## Cd2FN (I-4, #82)
ML-r2SCAN+rVV10 results
Drude plasma frequency: 0.85 eV

## Y2Mg3Sc6Al8Ru3 (Amm2)
ML-r2SCAN meta-GGA results
Drude plasma frequency: 2.26 eV

## AgSr6Zn5 (Cmmm, #65)
ML-r2SCAN meta-GGA results
Drude plasma frequency: 4.35 eV

## AgPd4Tl3 (P4/mmm, #123)
ML-r2SCAN meta-GGA results
Drude plasma frequency: 5.56 eV

## N13O19Ra2Se2Ti21 (C2/m, #12)
ML-r2SCAN meta-GGA results
Drude plasma frequency: 1.53 eV

## Al7Ca2 (R-3m, #166)
ML-r2SCAN meta-GGA results
Drude plasma frequency: 4.52 eV

## V14NbIr (P-43m)
ML-r2SCAN meta-GGA results
Drude plasma frequency: 4.40 eV

## HfNbNi6 (Amm2, #38)
ML-r2SCAN meta-GGA results
Drude plasma frequency: 3.17 eV

## C34K2Mg (P4_2/mmc, #131)
ML-r2SCAN+rVV10 results
Drude plasma frequency: 3.75 eV

## Cd12Ga2Sn9V14 (P-3m1, #164)
ML-r2SCAN meta-GGA results
Drude plasma frequency: 2.01 eV

## GaHo2Rh3 (P-3m1, #164)
ML-r2SCAN meta-GGA results
Drude plasma frequency: 2.63 eV

## AlHf2PdZr2 (P2/c, #13)
ML-r2SCAN meta-GGA results
Drude plasma frequency: 2.53 eV

## Ag3AuCa2FZn3 (C2, #5)
ML-r2SCAN meta-GGA results
Drude plasma frequency: 4.54 eV

## BiCa2Ga5P5 (P2, #3)
ML-r2SCAN+rVV10 results
Drude plasma frequency: 2.30 eV

## AuBa3Mg (C2/m, #12)
ML-r2SCAN meta-GGA results
Drude plasma frequency: 1.96 eV

## Zn3AgN (Fm-3)
ML-r2SCAN meta-GGA results
Drude plasma frequency: 3.42 eV